Estimates, from a fitted model

# ML-estimated bulk modulus [GPa]; ML-estimated volume per atom V₀ [Å³]; ML-estimated energy of formation [eV/atom]; ML-estimated elastic modulus E [GPa]; ML-estimated highest optical phonon frequency [cm⁻¹]
EuNbSi3O10 = 113 13.2 -3.2 144 1100
Hf5Si3 = 146 18.2 -0.8 238 390
GdAgBi2 = 61 26 -0.57 63 130
BaSrEr2O5 = 114 15.7 -3.6 154 630
HfFe2O5 = 182 11.3 -2.5 208 760
BaSrBi4O8 = 32.8 18.4 -1.8 54 650
Sb1.83Cr0.17Te3 = 35.5 31 -0.14 46.9 180
Ir3Ga (P63/mmc) = 291 14.1 -0.22 254 230
SrYbGe4N7 = 148 12.8 -0.71 215 900
K2Te3Rh2O13 = 84 14.1 -1.3 112 790
OsP3 = 188 15.2 -0.58 314 540
AgSb = 58 23 0.02 43.5 140
ZrSnO4 = 199 11.8 -2.9 234 760
HfNi0.85Pd0.15 (Cmcm) = 148 16.5 -0.55 123 220
CeZr2S (P63/mmc) = 88 23 -1.1 115 300
AlInCuO4 (R-3m) = 165 10.9 -2.1 176 730
BaH3Na = 26.9 16.2 -0.51 51 870
Ca2NbFeO6 = 166 11.7 -2.9 211 790
W0.95V0.05 = 310 15.6 -0.01 389 270
Gd7Co3 = 43.5 25 -0.16 46.4 170
LiIn2AuO5 = 133 12.0 -1.5 139 650
Cu7Ru = 155 12.1 0.08 147 270
Mg5P3O12.56F0.44H0.025 = 108 11.0 -3.1 147 1300
LaFeAsO0.93F0.07 = 87 17.7 -2.0 113 450